compound  space group  method  remark  result
NdTe6P3O21  P2/c  ML-r2SCAN+rVV10  -  electron effective mass 2.56 m₀
VN on an AlN(0001) substrate  -  ML-r2SCAN with HSE06 band edges  this method failed a lab check  electron Schottky barrier 3.09 eV
NaMo6S8  P4mm  ML-r²SCAN  -  heat of formation -0.82 eV per atom
lanthanum in tungsten at 600 K  -  ML-r²SCAN  -  free energy change per solute atom on segregation from the bulk to grain boundaries -2.70 eV